Q: What does ML-r2SCAN+rVV10 give for melt-quenched amorphous Hf₀.₄₁Si₀.₂₈Sr₀.₁₈Ti₀.₁₃O₁.₈₂ (remark: a learned potential made the glass)?
A: The Young's modulus is 93 GPa.

Task: estimate the ML-r2SCAN result for a-Co₀.₈₆Nb₀.₀₇Fe₀.₀₇ (remark: a learned potential made the glass; the modulus is about 15% above a fully relaxed glass's).
Answer: Young's modulus 161 GPa

Task: estimate the ML-r2SCAN+rVV10 result for melt-quenched amorphous Si₀.₄₉Al₀.₄₇Ti₀.₀₄O₁.₇₆ (remark: a learned potential made the glass).
Answer: Young's modulus 92 GPa

Q: What does ML-r2SCAN+rVV10 give for amorphous Hf47Zr21Ti16Ta16 oxide (remark: a learned potential made the glass)?
A: The Young's modulus is 133 GPa.

Q: What does ML-r2SCAN+rVV10 give for amorphous As82C18 at 2.435 g/cm³ (remark: a learned potential made the glass)?
A: The Young's modulus is 71 GPa.

Q: What does ML-r2SCAN+rVV10 give for melt-quenched amorphous Si₀.₄Zn₀.₃₅W₀.₂₅O₁.₉ (remark: a learned potential made the glass)?
A: The Young's modulus is 51.8 GPa.

Task: estimate the ML-r2SCAN+rVV10 result for melt-quenched amorphous Si₀.₅Al₀.₂₅Ti₀.₂Y₀.₀₅O₁.₈₅ (remark: a learned potential made the glass).
Answer: Young's modulus 82 GPa

Task: estimate the ML-r2SCAN+rVV10 result for melt-quenched amorphous silicon-boron-carbon (4 at.% Si, 59 at.% B and 37 at.% C, mass density 2.582 g cm⁻³) (remark: a learned potential made the glass).
Answer: Young's modulus 357 GPa

Q: What does ML-r2SCAN+rVV10 give for melt-quenched amorphous Sb₀.₃₉Se₀.₃₄Ge₀.₂₇ (remark: a learned potential made the glass)?
A: The Young's modulus is 30.2 GPa.

Q: What does ML-r2SCAN+rVV10 give for melt-quenched amorphous Zn₀.₆₂Ge₀.₂₁Bi₀.₁Al₀.₀₇O₁.₂₉ (remark: a learned potential made the glass)?
A: The Young's modulus is 80 GPa.

Q: What does ML-r2SCAN+rVV10 give for melt-quenched amorphous GeTiOx (Ge:Ti = 96:4) (remark: a learned potential made the glass)?
A: The Young's modulus is 43.3 GPa.

Task: estimate the ML-r2SCAN+rVV10 result for melt-quenched amorphous arsenic-selenium (30 at.% As and 70 at.% Se) (remark: a learned potential made the glass).
Answer: Young's modulus 13.7 GPa

Q: What does ML-r2SCAN+rVV10 give for melt-quenched amorphous Si₀.₆₂K₀.₁₈Zn₀.₁₁Mg₀.₀₉O₁.₅₃ (remark: a learned potential made the glass)?
A: The Young's modulus is 50.9 GPa.

Task: estimate the ML-r2SCAN+rVV10 result for amorphous Co46La43P11 oxide (remark: a learned potential made the glass).
Answer: Young's modulus 76 GPa

Task: estimate the ML-r2SCAN result for a-Al₀.₃₁P₀.₃₁Ni₀.₂₂Cu₀.₁₆ (remark: a learned potential made the glass; the modulus is about 15% above a fully relaxed glass's).
Answer: Young's modulus 106 GPa

Task: estimate the ML-r2SCAN+rVV10 result for melt-quenched amorphous Si₀.₅₅Ba₀.₂₁P₀.₁₉Ge₀.₀₅O₁.₈₈ (remark: a learned potential made the glass).
Answer: Young's modulus 49.4 GPa